# Values estimated by a neural network for materials that may not exist

Zr4C5 in Pbam, #55, (110) slab by ML-DFT (r2SCAN) → adsorption energy E_ads of H at the r2SCAN level -1.3 eV
C-terminated molybdenum monocarbide (0001) with an iridium(111) overlayer by ML-r2SCAN+rVV10 (remark: this method failed a lab check) → ideal work of separation 5.8 J/m²
amorphous SiO2/HfO2 interface modified by an oxide layer of 50 at.% Sc and 50 at.% Sn on a cation basis by ML-DFT (r2SCAN) (remark: a learned potential made the glass; this method failed a lab check; the HfO2 is largely crystalline) → change in threshold voltage -0.10 V
Sn(100) on Mg2SiO4(100) (olivine structure) by ML-r2SCAN+rVV10 with HSE06 band edges → n-type SBH 3.5 eV
InSi2Sb in P41212, #92 by ML-r2SCAN+rVV10 → hole effective mass 0.5 m_e
La(001) on LaAlO3(10−10) (rhombohedral perovskite structure) by ML-r2SCAN+rVV10 (remark: this method failed a lab check) → ideal work of separation 1.5 J/m²
amorphous Si65Zr29B6 oxynitride with 10% N by ML-r2SCAN+rVV10 (remark: a learned potential made the glass) → formation energy -2.9 eV/atom
LaZnAsN in R3m, #160, (01-18) slab by ML-RPBE → adsorption energy of atomic hydrogen at the GGA-RPBE level -0.8 eV
Mn2GaNb in P4/mmm by ML-DFT (r2SCAN) → shear modulus G 65 GPa
RuWO5 in P-1 by ML-r2SCAN+U → shear modulus G 87 GPa
I4/mmm NbPd3(001) on P21/c Ca3WO6(001) by ML-r2SCAN+rVV10 with HSE06 band edges (remark: this method failed a lab check) → n-type SBH 0.6 eV
YZrAsS2 in R3m, #160 by ML-DFT (r2SCAN) → ΔE_f -1.8 eV/atom
YAl2 in P63/mmc by ML-DFT (r2SCAN) → bulk modulus 83 GPa
amorphous Te57Hf39As4 oxide by ML-DFT (r2SCAN) (remark: a learned potential made the glass) → static k value 17
Ga3Al2Fe in Cmmm, #65, (131) slab by ML-DFT (r2SCAN) → work function Φ 4.3 eV
CuGaSeS in I212121, #24, antimony incorporated on the sulfur sublattice (SbS) by an ML model of the study of a defect (r2SCAN, against HSE06's band edges) (remark: further charges may be stable) → ΔH_f of the defect at E_F = E_VBM + E_g/2 in its most favorable growth limit 1.2 eV
RbErBeTe3 in Cmcm by ML-r2SCAN+rVV10 → ΔE_f -1.2 eV/atom
Na2CaZnSi3O9 in Pc, #7 by ML-r2SCAN+rVV10 → hole effective mass 9 m_e
indium phosphide/In0.375Al0.625As0.5Sb0.5 heterojunction, strained to In0.625Al0.375As (001) by ML-HSE06 with spin–orbit coupling (remark: this method failed a lab check) → conduction band discontinuity ΔE_c (positive if higher in In0.375Al0.625As0.5Sb0.5) 0.7 eV
monolayer phosphorene on Cd(10-10) by ML-r2SCAN+rVV10 with HSE06 band edges (remark: this method failed a lab check) → n-type SBH 0.3 eV
chalcopyrite zinc tin antimonide (101) on a hexagonal cadmium selenide (11-20) substrate by ML-r2SCAN+rVV10 (remark: this method failed a lab check) → ideal work of separation 0.5 J/m²
ZrPtSn in P63/mmc, #194 by ML-DFT (r2SCAN) → ΔE_f -0.8 eV/atom
Sr4SeS5 in C2/m, #12 by ML-r2SCAN+rVV10 (remark: without LO-TO splitting) → ω_max(Γ) 319 cm-1
glassy Si–Zr–Ti–O (20.3 at.% Si, 11 at.% Zr, 2 at.% Ti and 66.7 at.% O) by ML-r2SCAN+rVV10 (remark: a learned potential made the glass) → formation energy -3.2 eV/atom
MgAu5Ge2 in Pbam, #55 by ML-DFT (r2SCAN) → predicted band gap 0.0 eV
palladium(110)/WSSe monolayer (Se side down) contact by ML-r2SCAN+rVV10 → unrelaxed work of separation W_sep 1.3 J/m²
beta-tungsten, dilute limit of Al doping by ML-DFT (r2SCAN) → impurity solution energy relative to its pure element 0.0 eV
TlSbO3 in P4mm by ML-r2SCAN+rVV10 → shear modulus G 35 GPa
barium tellurate (BaTeO4) in Pbcn, #60, neutral vacant oxygen site (VO), under oxygen-rich conditions by ML-PBE0 → formation enthalpy 2.0 eV
Sr2YTaWO9 in Cc, #9, migration of the strontium vacancy, ion charge: 2, path: the easiest by ML-HSE06 on a learned potential's paths → E_mig 2.3 eV
Sc10SiBi2Pt4Au4 in Pmmm by ML-DFT (PBEsol) → bulk modulus 108 GPa
Sr3BaO4 in Cmmm, #65 by ML-DFT (r2SCAN) → electron band mass 0.5 m_e